Surrogate-model predictions

Within estimated HSE06, the Be_Ga-V_Zn pair in crystalline InGaZnO4, with Ga and Zn ordered in rows is found to have a Fermi-level-dependent binding energy at the conduction band's bottom of -0.64 eV.
Within ML-HSE06, a nearest-neighbor pair of an O_i interstitial and As on the C site in 4H-SiC is found to have a binding energy in the neutral charge state of -0.02 eV.
The first-neighbour pair formed by an interstitial Mn atom and the Cd_Zr substitutional defect in Hf0.5Zr0.5O2 in hafnia's polar orthorhombic form, with Hf and Zr in alternate (001) planes was studied in ML-predicted HSE06, where its binding energy (positive if they attract) (between neutral defects) equals 5.65 eV.
Mg on Al's site next to Te on O's site in θ-Al2O3 was studied in surrogate HSE06, where its binding energy (positive if they attract) (Mg_Al(0) + Te_O(+3) → Mg_Al–Te_O(+3)) equals 3.04 eV.